These calculated values have been blurred a little, so none is exact

When La on Hf's site next to N on O's site in HfZrO4 [Pc] (an ordered alloy) is calculated with approximate HSE (remark: La_Hf–N_O(+4) has rearranged away from the named sites; La_Hf–N_O(+4) may not be converged), the ε(+4/+2) − Ev is 1.14 eV. When the Cu interstitial adjacent to La substituting for Hf in m-HfO2 is calculated with approximate HSE, the ε(0/-2) − Ev is 5.06 eV. When vanadium substituting for Si adjacent to Sc substituting for Si in 4H-SiC is calculated with approximate HSE, the ε(0/-1) − Ev is 2.07 eV. When C on O's site next to La on Al's site in α-Al2O3 [R-3c] is calculated with approximate HSE (remark: C_O–La_Al(-2) has rearranged away from the named sites), the ε(-1/-2) − Ev is 4.85 eV.